Machine-learning estimates for known or invented materials.

crystal & symmetry & method & E$_{form}$ [eV atom⁻¹] \\
\hline
CdH22C27N8O7 & P3m1 & ML-r²SCAN+rVV10 & -0.18 \\